Predictions of a model fitted to DFT.

Formula & Space group & System & Functional & Surface energy γ [J/m²] \\
\hline
Sr$_{2}$Al$_{2}$O$_{5}$ & No. 46 & (010) face & ML-r2SCAN+rVV10 & 1.52 \\
HfAg$_{2}$ & No. 191 & (10$\bar{1}$0) face & ML-r²SCAN & 1.66 \\